# Estimates from a network trained on simulations (not simulated directly)

MgPTe3 (C2/m) was studied in ML-HSE, where its estimated VBM–CBM gap equals 1.67 eV.
Within ML-HSE, a fluorine-for-oxygen substitution in NiBaO2 (Cmcm) (remark: further charges may be stable) is found to have a (0/1-) defect level above the top of the valence band of 1.83 eV.
Within ML-HSE, W2InHf7BaCs3O24 (P2_1/c) is found to have an estimated VBM–CBM gap of 4.41 eV.
Within ML-r²SCAN, Zr3Y2SrO10 (P-1) is found to have a static dielectric constant of 21.3.
GeMoSe5 (P1) was studied in ML-r2SCAN+rVV10, where its hole effective mass mp* equals 2.03 mₑ.
β-Ga2O3(100) covered by copper was studied in ML-r²SCAN, where its interfacial energy equals 1.79 J/m².
Within ML-r²SCAN, In4Ba3O9(11-26) surface (R3) is found to have a γ_surf of 1.00 J/m².
P-4m2 InGaP2(112) [zincblende (110)] on Fm-3m PbS(110) was studied in ML-r2SCAN+rVV10 with HSE06 band edges, where its VBM of the film relative to the substrate equals -0.06 eV.
Within ML-r2SCAN+rVV10, melt-quenched amorphous Si–Mg–O–N (23.9 at.% Si, 17.3 at.% Mg, 46.5 at.% O and 12.4 at.% N) (remark: a learned potential made the glass) is found to have a mass density ρm of 2.80 g/cc.
Ta2HgO6 (Cm) was studied in ML-r2SCAN+rVV10, where its G-modulus equals 64 GPa.
hexagonal molybdenum monocarbide (11-20) on tetragonal copper cadmium tin sulfide (103) was studied in ML-r2SCAN+rVV10 (remark: this method failed a lab check), where its work of separation (WoS) equals 2.33 J/m².
amorphous Si92Mg8 oxynitride with 32% N was studied in ML-r²SCAN (remark: a learned potential made the glass), where its estimated gap with tail states equals 3.67 eV.